Machine-learning estimates:

GeCl4 (P2/c), (011) surface plane, from the bulk band edges
functional: ML-HSE06 hybrid DFT
ionization potential: 8.9 eV

TlRbBr4 (Pnna), (010) surface plane, from the bulk band edges
functional: ML-r²SCAN+rVV10
ionization potential: 6.9 eV

Mn2SrSb2 (P-3m1), (20-21) surface plane, from the bulk band edges
functional: ML-HSE06 hybrid DFT
ionization potential: 4.0 eV

CaGa2SiO6 (P-1), (110) surface, from the bulk band edges
functional: ML-r2SCAN meta-GGA
ionization potential: 7.5 eV

Na2InCl5·H2O (Pnma), (210) surface plane, from the bulk band edges
functional: ML-r2SCAN meta-GGA
ionization potential: 7.7 eV

Bi3Sn4ScF20 (P1), (-111) surface plane, from the bulk band edges
functional: ML-r²SCAN+rVV10
ionization potential: 6.9 eV

TiAlLaO5 (C2/c), (100) surface plane, from the bulk band edges
functional: ML-HSE06 hybrid DFT
ionization potential: 7.2 eV

GaBr3 (P6/mmm), (21-30) surface plane, from the bulk band edges
functional: ML-r2SCAN meta-GGA
ionization potential: 7.3 eV

SrCe2F6 (P-1), (-121) surface, from the bulk band edges
functional: ML-r²SCAN+rVV10
ionization potential: 2.8 eV

AlGaCu2S4 (I-4), (110) surface plane, from the bulk band edges
functional: ML-r2SCAN meta-GGA
ionization potential: 5.5 eV

In2YSb3Te3S6 (Pmmn), (010) surface plane, from the bulk band edges
functional: ML-r²SCAN+rVV10
ionization potential: 5.3 eV

Cr2PdO6 (Pnnm), (110) surface plane, from the bulk band edges
functional: ML-r2SCAN meta-GGA
ionization potential: 7.2 eV

Al2CaSi2O8 (P-3), (10-10) surface plane, from the bulk band edges
functional: ML-HSE06 hybrid DFT
ionization potential: 8.8 eV

Bi2Sr6AsB (P2_1/c), (10-1) surface plane, from the bulk band edges
functional: ML-r²SCAN+rVV10
ionization potential: 2.8 eV

Ga2Si12Bi10Te21O21 (Fdd2), (010) surface, from the bulk band edges
functional: ML-HSE06 hybrid DFT
ionization potential: 5.6 eV

PbS2 (Fd-3m), (110) surface plane, from the bulk band edges
functional: ML-HSE06 hybrid DFT
ionization potential: 6.3 eV

Ta2Bi4O11 (P-1), (010) surface plane, from the bulk band edges
functional: ML-r2SCAN meta-GGA
ionization potential: 5.5 eV

RbCsSbAsO6 (C2/c), (110) surface plane, from the bulk band edges
functional: ML-HSE06 hybrid DFT
ionization potential: 6.2 eV

Ca2Sn(OH)8 (P21/c), (100) surface, from the bulk band edges
functional: ML-r2SCAN meta-GGA
ionization potential: 6.1 eV

Bi2PdFeZr2 (I-42d), (110) surface plane, from the bulk band edges
functional: ML-r2SCAN meta-GGA
ionization potential: 4.1 eV

IrAsSe (Pca2_1), (010) surface plane, from the bulk band edges
functional: ML-r²SCAN+rVV10
ionization potential: 5.9 eV

Pd5Mn4CaO15 (P-1), (100) surface plane, from the bulk band edges
functional: ML-r²SCAN+U
ionization potential: 5.5 eV

Tl5(PO4)Se (P4/nmm), (001) surface, from the bulk band edges
functional: ML-r2SCAN meta-GGA
ionization potential: 4.4 eV

SnCaSrS4 (P2_1/m), (10-1) surface plane, from the bulk band edges
functional: ML-r²SCAN+rVV10
ionization potential: 5.0 eV